# Machine-learning estimates for known or invented materials

| formula | method | mass density ρ<sub>m</sub> [g/cm³] |
|---|---|---|
| amorphous Ga–Ge–S (13 at.% Ga, 14 at.% Ge and 73 at.% S) | an ML model of a learned potential | 2.58 |
| amorphous As67Mg33 oxynitride with 11% N | an ML model of a learned potential | 3.70 |
| amorphous Mg59Al29Si12 oxide | an ML model of a learned potential | 2.85 |
| amorphous As–Se–S (5 at.% As, 56 at.% Se and 39 at.% S) | an ML model of a learned potential | 3.29 |
| amorphous Ga–Ge–Se–S (19 at.% Ga, 13 at.% Ge, 42 at.% Se and 26 at.% S) | an ML model of a learned potential | 3.80 |
| amorphous Lu–Ge–S (20 at.% Lu, 21 at.% Ge and 59 at.% S) | an ML model of a learned potential | 4.09 |
| amorphous Si-Y-Al-O-N (cation ratio Si:Y:Al = 36:35:29, N/(N+O) = 0.08) | an ML model of a learned potential | 3.63 |
| amorphous Si–Sb–Te–Se (18 at.% Si, 26 at.% Sb, 44 at.% Te and 12 at.% Se) | an ML model of a learned potential | 4.85 |